ML estimates for materials that may not exist (not calculations):

[ML-HSE] NaErSe2 in R-3m, chlorine atom occupying a selenium lattice site (remark: further charges may be stable; 4f levels left out): E(0/+1) - E_VBM = 2.66 eV
[ML-r2SCAN+rVV10 with HSE06 band edges] BaZnSnS4 in Fdd2, Cr on Sn's site (remark: further charges may be stable): E(0/+1) - E_VBM = 0.90 eV
[ML-r2SCAN with HSE06 band edges] Dy2S3O12 in Pba2, S on Dy's site (remark: further charges may be stable; 4f levels left out): E(0/+1) - E_VBM = 2.71 eV
[ML-r2SCAN+rVV10 with HSE06 band edges] W3Te2Se4 in P-6m2, fluorine atom occupying a tellurium lattice site (remark: further charges may be stable): E(0/+1) - E_VBM = 0.99 eV